Estimates for ideal, clean interfaces

cubic RuAl (110) on top of rock-salt GdSb (100) by estimated r²SCAN+rVV10 → work of separation 2.43 J m⁻²
C2/c Ba2ZnO3(001) on I-42d MgGeP2(001) by estimated r²SCAN+rVV10 → work of separation 1.44 J m⁻²